Estimates, from a fitted model

ML-estimated thermal conductivity [W/m·K]
In0.84H0.36SeI0.54: 0.9
W2Ca4LuB3O16: 2.0
InGa3Sb4: 8
InAg3As2O8: 1.5
SmAs2Pt2 (P4/nmm): 13
Nd0.07Bi0.63Fe0.25Eu0.05AlO3: 2.3
Cs0.4Na0.6F: 1.5
Fe3YC3: 7.3
AlSe (aluminum monoselenide): 14
PbPtSe2: 1.3
YNaSe2: 3.1
LiMn0.9Ti1.1O4: 3.2
RbLuSi2W2O12: 2.5
Co2.86Cu0.14O4: 9
W2Ag3RbSe6: 0.56
K2SSeF4 (Cmcm): 0.9
Ag9RbTe5: 0.20
Ag3GeP7: 1.6
Hg3LiBrO6: 1.0
K2Na2Si3SnO10: 1.7
AgS7SiY3: 1.1
Ni2Pb3O6: 2.2
Mg3CN3: 6.4
CuBSe2: 5.7